Estimated by a model fitted to DFT

Formula; Case; Method; Result
Si-I; extra N atom between lattice sites directly beside the Si_i defect; ML-predicted HSE06; charge-neutral pair binding energy 3.02 eV
monoclinic HfO2; first-neighbour pair formed by the Mo-on-Hf substitution and Ta substituting for Hf; ML-predicted HSE06; binding energy of the complex formed via Mo_Hf(+1) + Ta_Hf(+1) → Mo_Hf–Ta_Hf(+2) -0.16 eV